ML estimates for possibly hypothetical materials:

[ML-DFT-r2SCAN] a-SiYAlON (19.9 at.% Si, 9.2 at.% Y, 7.7 at.% Al, 59.4 at.% O and 3.8 at.% N) (remark: a learned potential made the glass): formation energy = -3.0 eV/atom
[ML-DFT-r2SCAN] amorphous Sc53Si43Mg4 oxynitride with 30% N (remark: a learned potential made the glass): formation energy = -2.7 eV/atom
[ML-r2SCAN+D3] a-S-Ge-Si (39 at.% Ge and 8 at.% Si, balance S) (remark: a learned potential made the glass): formation energy = -0.3 eV/atom
[ML-DFT-r2SCAN] a-SiScYON (18.9 at.% Si, 14.4 at.% Sc, 3.7 at.% Y, 59.2 at.% O and 3.8 at.% N) (remark: a learned potential made the glass): formation energy = -3.2 eV/atom
[ML-r2SCAN+D3] amorphous Si34S35Te31 (remark: a learned potential made the glass): formation energy = -0.3 eV/atom
[ML-DFT-r2SCAN] amorphous silicon scandium aluminum tantalum oxide (Sc/(Si+Sc+Al+Ta) = 0.25, Al/(Si+Sc+Al+Ta) = 0.23, Ta/(Si+Sc+Al+Ta) = 0.08) (remark: a learned potential made the glass): formation energy = -3.1 eV/atom
[ML-DFT-r2SCAN] a-AlSiON (25.6 at.% Al, 13.2 at.% Si, 53.8 at.% O and 7.3 at.% N) (remark: a learned potential made the glass): formation energy = -2.8 eV/atom
[ML-DFT-r2SCAN] amorphous Si78Y15Mg7 oxide (remark: a learned potential made the glass): formation energy = -3.0 eV/atom
[ML-r2SCAN+D3] a-Si-S-Te-As (28 at.% S, 15 at.% Te and 12 at.% As, balance Si) (remark: a learned potential made the glass): formation energy = -0.2 eV/atom
[ML-r2SCAN+D3] a-Sb-Ge-Te-As (28 at.% Ge, 26 at.% Te and 9 at.% As, balance Sb) (remark: a learned potential made the glass): formation energy = 0.1 eV/atom
[ML-r2SCAN+D3] a-Si-Se-As-Sb (23 at.% Se, 18 at.% As and 7 at.% Sb, balance Si) (remark: a learned potential made the glass): formation energy = -0.2 eV/atom
[ML-DFT-r2SCAN] amorphous Al73Ta27 oxide (remark: a learned potential made the glass): formation energy = -3.1 eV/atom